Surrogate-model predictions for possibly hypothetical materials (not simulated directly):

We ran ML-r²SCAN+D3 on amorphous Te-Se-Ge (12 at.% Se and 11 at.% Ge, balance Te) (remark: a learned potential made the glass) and found that its predicted gap without tail states is 0.97 eV. We ran ML-HSE on amorphous Si68La18Al14 oxide (remark: a learned potential made the glass) and found that its predicted gap with tail states is 5.75 eV. When amorphous S-Si (9 at.% Si, balance S) is calculated with ML-r²SCAN+D3 (remark: a learned potential made the glass), the predicted gap without tail states is 2.62 eV. We ran ML-HSE on amorphous Se-Ge-Te-Si (25 at.% Ge, 17 at.% Te and 16 at.% Si, balance Se) (remark: a learned potential made the glass) and found that its predicted gap without tail states is 1.95 eV. We ran ML-r²SCAN on amorphous germanium aluminum oxide (Ge0.62Al0.38O1.81) (remark: a learned potential made the glass) and found that its predicted gap with tail states is 3.63 eV. When amorphous Mg57Al36Sc7 oxide is calculated with ML-r²SCAN (remark: a learned potential made the glass), the predicted gap with tail states is 3.66 eV. We ran ML-HSE on amorphous Si95Y5 oxide (remark: a learned potential made the glass) and found that its predicted gap with tail states is 6.26 eV. We ran ML-HSE on amorphous silicon magnesium yttrium oxide (Si0.59Mg0.21Y0.2O1.69) (remark: a learned potential made the glass) and found that its predicted gap with tail states is 5.69 eV.